Estimates only: a machine-learned model predicted what each named method would give, and no value below is a calculation or measurement. Some random noise has been added.

The binding energy (energy released when two neutral defects form a neutral pair) that ML-predicted HSE06 assigns to the defect formed when the O vacancy captures Ag at an interstitial site in rock-salt MgO is 5.9 eV.
Based on ML-predicted HSE06, the binding energy (separated minus paired, all defects neutral) for Si occupying one Se site and one Na atom adsorbed on the sheet in adjacent positions in the monolayer WSe2 lattice is estimated at 2.11 eV.
We report the ML-predicted r2SCAN+rVV10 relaxed separation energy per unit area for Ni(111) deposited over H at 8.7 atoms per nm² on ZrO2(001) (baddeleyite structure) (remark: this method failed a lab check: a work of adhesion's change between two substrates) as 0.88 J/m2.
If ML-predicted r2SCAN+rVV10 is used for CoAl(110)/Ta-ended TaN(10-11) (tungsten carbide structure) with B at 0.69 monolayer coverage between film and substrate (remark: this method has passed no lab check, and failed one on pairs that react), the resulting relaxed interfacial work of separation is 4.5 J/m².
